Estimates, from a fitted model

Columns: ML-estimated minimum direct gap [eV]; ML-estimated static relative permittivity; ML-estimated band-gap energy [eV]
Nd3VO7 is 2.98 21 2.57
Si3IrAs0.04P2.96 is 1.89 18 1.69
Rb2PtN2 is 1.74 9 1.18
rhombohedral Yb0.3Tm0.7Ga2O4 (R-3m, no. 166) is 3.21 13 3.45
PtRe0.001S1.999 is 1.37 17 0.86
CdNi2B4S2O15 is 4.77 6.6 4.55
beryllium phosphide is 2.32 11 1.56
As6.4Bi1.6S8.1 is 1.53 33 1.46
Ba(GaO2)2 is 5.22 11 4.99
Cs2AgBiBr0.61I5.39 is 1.97 13 1.93
tetragonal SrSe3 (P-42_1m, no. 113) is 1.69 14 1.57
KInSn2O6 is 3.96 11 3.43
Cs2AgBiBr1.97I4.03 is 2.14 13 2.02
CsCa3Ti3Zn4As9 is 0.87 22 0.56
LuCu2O4 is 1.29 14 1.10
Hg3Zr0.2Te1.8Cl2 is 2.56 24 2.32
Ga4SiC4 is 2.60 15 2.01
InK3Te3 is 2.25 8 2.19
Cd0.75Cu0.25O is 1.73 16 1.72
GeSe0.31S0.69 is 1.44 21 1.44
strontium arsenide is 1.38 16 1.17
Rb2AgBiCl3.03I2.97 is 2.59 12 2.15
Ba2NbSbO6 is 2.97 65 2.83
SnO0.05Se0.95 is 0.99 35 0.86